A fitted model's guesses for known or invented materials (not simulated directly).

Task: estimate the ML-hybrid DFT (HSE06) result for a potassium metasilicate(010) slab in P2_1/c (from the bulk band edges).
Answer: ionisation energy 4.74 eV

Q: What does ML-r2SCAN+U give for Fe6O11F in P1?
A: The hole effective mass mh* is 2.65 m₀.

Q: What does ML-r2SCAN+rVV10 give for Cu(001) on SrMoO4(001) (scheelite structure) (remark: this method failed a lab check)?
A: The separation work is 0.70 J/m².

Q: What does ML-hybrid DFT (HSE06) give for VNa3Se4 in Pna2_1?
A: The predicted band gap Eg is 1.92 eV.

Q: What does ML-DFT (r2SCAN) give for amorphous La2O3-doped Al2O3 (23 mol% La2O3) (remark: a learned potential made the glass)?
A: The predicted Eg including tail states is 4.13 eV.

Task: estimate the ML-DFT (r2SCAN) result for a-Y2O3-Al2O3-SiO2 (molar ratio 47.2:41.5:11.3) (remark: a learned potential made the glass).
Answer: ΔE_form -3.44 eV/atom

Task: estimate the ML-DFT (r2SCAN) result for ZrAu2Zn6 in C2/m.
Answer: predicted band gap Eg 0.00 eV

Q: What does ML-r2SCAN with HSE06 band edges give for the LaGe/Ge(111) interface (remark: this method failed a lab check)?
A: The ΦBn is 0.50 eV.

Task: estimate the ML-DFT (r2SCAN) result for a neutral N vacancy in Ti5N6 in C2/m (N-rich limit).
Answer: energy of formation 2.63 eV

Q: What does ML-DFT (r2SCAN) give for the (010) surface of LiHg2AlS4 in Pc?
A: The ionisation energy is 6.32 eV.

Q: What does ML-DFT (r2SCAN) give for NiMg11Sr in C2/m?
A: The formation energy from the elements is -0.01 eV/atom.

Task: estimate the ML-r2SCAN+rVV10 result for a Sn2UNa2Se5(001) slab in P-1 (from the bulk band edges).
Answer: ionisation energy 4.24 eV

Task: estimate the ML model of a dielectric-dependent hybrid + SOC result for the KTa0.5Nb0.5O3/AgNbO3 interface on a (001) BaTiO3 substrate (remark: this method failed a lab check).
Answer: barrier height for electrons going from the first layer to the second layer -0.27 eV

Q: What does ML-r2SCAN+rVV10 with HSE06 band edges give for P21/c Ba2TiO4(10-1) on P21/m Zn3Mo2O9(001)?
A: The barrier height for holes going from the film to the substrate is 0.18 eV.

Q: What does ML-r2SCAN+rVV10 with HSE06 band edges give for Hf(0001) deposited on Sn-ended SrSnO3(010)?
A: The ΦBn is 0.08 eV.

Q: What does ML-r2SCAN+rVV10 with HSE06 band edges give for Mg replacing Ga in Al2GaSb3 in Cc (at the chemical potential limit most favorable to the defect) (remark: further charges may be stable)?
A: The formation energy (EF = Eg/2) is 0.16 eV.

Q: What does ML-DFT (r2SCAN) give for a stack with a mixed oxide of molybdenum (75%) and lithium (25%) between amorphous SiO2 and amorphous HfO2 (remark: a learned potential made the glass; this method failed a lab check; the HfO2 is largely crystalline)?
A: The ΔVth is -0.570 V.

Q: What does ML-DFT (r2SCAN) give for crystalline Ni3Pt deposited on a-Al2O3 (remark: a learned potential made the glass; this method failed a lab check)?
A: The EWF is 5.00 eV.

Q: What does ML-hybrid DFT (HSE06) give for Sr3Se4I2 in C2/c?
A: The predicted band gap Eg is 2.57 eV.

Task: estimate the ML-hybrid DFT (HSE06) result for TlCaCrF6 in I41/a.
Answer: predicted band gap Eg 5.21 eV

Q: What does ML-DFT (r2SCAN) give for Tc and N on each other's sites in Re2Tc2N in Pbcm (charge: 0)?
A: The formation energy of a close antisite pair is 4.17 eV.

Q: What does ML-hybrid DFT (HSE06) give for FeScSbTe2 in C2?
A: The predicted band gap Eg is 0.67 eV.

Q: What does ML-DFT (r2SCAN) give for Fe68Si13B10P9 metallic glass (remark: a learned potential made the glass)?
A: The dens. is 6.79 g/cm3.

Q: What does ML-DFT-PBEsol give for Li5Mg2Ni2H2Pt in I4/mmm?
A: The electrical resistivity at 300 K is 8.8 μΩ-cm.

Task: estimate the ML-r2SCAN+rVV10 result for a Bi4Sb6Se18(001) slab in P-1 (from the bulk band edges).
Answer: ionisation energy 5.47 eV

Q: What does ML-r2SCAN+rVV10 give for Ti4Rb3TeSe10 in P2/m?
A: The G-modulus is 14.0 GPa.

Task: estimate the ML-r2SCAN+rVV10 with HSE06 band edges result for P-3m1 Mg3Sb2(10-11) on P21/c Pb2O3(10-1).
Answer: barrier height for holes going from the film to the substrate 1.72 eV

Q: What does ML-DFT (r2SCAN) give for Ti3SiC2 on Si(111), with segregated Se?
A: The interface energy per unit area is 0.19 J/m².

Task: estimate the ML-r2SCAN+rVV10 result for the (001) surface of Mg3Si6As8 in Pmmn.
Answer: ionisation energy 4.90 eV

Task: estimate the ML-DFT (r2SCAN) result for a Cr2SnTe4(111) slab in Fd-3m.
Answer: work function φ 4.44 eV

Task: estimate the ML-DFT (r2SCAN) result for an erbium aluminate(10-14) slab in R-3c (from the bulk band edges) (remark: 4f levels left out).
Answer: ionisation energy 7.36 eV

Q: What does ML-r2SCAN with hybrid band edges give for the a-Ta0.7Si0.3O2.35/Si3Ge interface (remark: a learned potential made the glass; this method failed a lab check)?
A: The barrier height for electrons going from the semiconductor to the insulator is 0.97 eV.